Surrogate-model predictions for real and hypothetical materials (not calculations).

P-3m1 BaMg2Bi2(0001) on Fdd2 Ba3P4(010); ML-r2SCAN+rVV10 with HSE06 band edges; VBO (BaMg2Bi2 − Ba3P4): 0.70 eV
amorphous Hf0.53Nb0.24Si0.2Ta0.03O2.135; ML-DFT-r2SCAN (remark: a learned potential made the glass); zero-frequency dielectric constant: 15.1
Cu(111) on AlF3(01−12) (rhombohedral trifluoride structure); ML-r2SCAN+rVV10 with HSE06 band edges; n-type Schottky barrier: 2.03 eV
Na2HgGeSe4 [I-4], (100) surface; ML-r2SCAN+rVV10; ionisation energy: 5.84 eV
Mg2MoSe3 [P-1, no. 2], (011) facet, from the bulk band edges; ML-r2SCAN+rVV10; ionisation energy: 4.54 eV
La5Pd5Pt2 [C2/m, no. 12]; ML-DFT-r2SCAN; predicted band gap Eg: 0.00 eV
amorphous Hf62Si29Te9 oxide; ML-DFT-r2SCAN (remark: a learned potential made the glass); zero-frequency dielectric constant: 12.7
B6P(10-11) contacted by Ag(111); ML-r2SCAN+rVV10 with HSE06 band edges (remark: this method failed a lab check); n-type Schottky barrier: 1.71 eV
CaMg2Se2S [C2/m]; ML-DFT-r2SCAN; electronic dielectric permittivity εel (r2SCAN meta-GGA): 5.32
Cd2In4Si16Pt30Rh [P4/mmm], Si and Pt on each other's sites, charge: 0; ML-DFT-r2SCAN; formation energy of a close antisite pair: 1.37 eV
CsRbTl2Br4 [P2/m, no. 10]; ML-r2SCAN+rVV10; hole effective mass mh*: 2.00 m0
CoAl(110) on a LiTaO3(10−10) substrate; ML-r2SCAN+rVV10 with HSE06 band edges; n-type Schottky barrier: 1.23 eV
Li2HfSe3 [Cc], Li migration by the interstitial mechanism, charge: 1, path: the easiest; ML-HSE06 on a learned potential's paths; migration barrier Em: 0.39 eV
amorphous Sn2Nd2O7 on GaN; ML-r2SCAN with hybrid band edges (remark: a learned potential made the glass; this method failed a lab check; 4f levels left out); conduction band offset (CBO, Sn2Nd2O7 minus GaN): -0.06 eV
CaIr3B2 [P6/mmm, no. 191]; ML-DFT-r2SCAN (remark: without LO-TO splitting); top zone-centre optical mode: 627 cm^-1
Zr2B3Si2 [Cmmm, no. 65]; ML-DFT-r2SCAN; ρ(300 K): 20.0 μΩ·cm
InP0.625As0.375–Al0.9375Ga0.0625As0.25Sb0.75 heterointerface, (001) orientation, at the in-plane lattice constant of GaAs0.3125Sb0.6875; ML-HSE06 + SOC (remark: this method failed a lab check); CBO (Al0.9375Ga0.0625As0.25Sb0.75 − InAs0.375P0.625): 0.91 eV
RbBa2Zr2N4F [I4/mmm, no. 139]; ML-DFT-r2SCAN (remark: without LO-TO splitting); top zone-centre optical mode: 729 cm^-1
amorphous B0.66Ca0.34O1.33; ML-r2SCAN+rVV10 (remark: a learned potential made the glass); energy of formation ΔEf: -2.86 eV per atom
YGeB [Cmcm, no. 63]; ML-DFT-r2SCAN; ΔEf: -0.64 eV per atom
amorphous Ge38S19Se33Te10; ML-r2SCAN with HSE06's shift (remark: a learned potential made the glass; this method failed a lab check); predicted Tauc-plot optical bandgap: 1.18 eV
SrAl2C2 [P-3m1, no. 164], (10-10) facet; ML-DFT-r2SCAN; ionisation energy: 2.09 eV
TiSe2–SnO monolayer interface; ML-r2SCAN+rVV10; unrelaxed work of adhesion: 0.24 J m-2
C12H12Cl2MgN4O6 [Fdd2, no. 43]; ML-r2SCAN+rVV10; hole effective mass mh*: 10.2 m0
MgGaAl [I41/amd]; ML-DFT-r2SCAN; Drude plasma energy ħΩ_p: 6.76 eV
Sc2TiB4S [P-6m2, no. 187], (11-22) facet; ML-DFT-r2SCAN; E_vac − EF: 3.62 eV
SrMg2O3 [Immm, no. 71]; ML-DFT-r2SCAN; hole effective mass mh*: 1.31 m0
amorphous Sb14Se77Te9; ML-r2SCAN with HSE06's shift (remark: a learned potential made the glass; this method failed a lab check); predicted Tauc-plot optical bandgap: 1.12 eV
Ti2ON2 [Cmc21], N on O's site; ML-r2SCAN with HSE06 band edges (remark: further charges may be stable); E(0/−) - E_VBM: 0.54 eV
C7H7CuNO6 [C2/c]; ML-DFT-HSE06; predicted band gap Eg: 3.97 eV
ScF3(110) contacted by TaS2(0001), coincidence cell 3; ML-r2SCAN+rVV10 with HSE06 band edges (remark: this method failed a lab check); n-type Schottky barrier: 2.88 eV
WGeO5 [C2/c, no. 15]; ML-DFT-HSE06; high-frequency dielectric constant ε∞: 4.27